Estimates for ideal, clean interfaces

Task: estimate the estimated r2SCAN+rVV10 result for the cubic SmRh(100)/cubic MgTe2(100) interface (remark: this method failed a lab check: work of separation).
Answer: work of separation 2.38 J/m²

Q: What does estimated r2SCAN+rVV10 give for Cmcm BaPd(010) on R-3m Y2C(10-14)?
A: The work of separation is 0.85 J/m².